According to ML-r²SCAN, Rh5GeB2 (Immm) has a single-crystal elastic constant C13 of 192 GPa.